ML-r2SCAN+U predicts that Pb2MnTeO6 in #87 has a relative change in magnetic moment per unit volumetric strain, (dM/M)/(dV/V) of 0.10.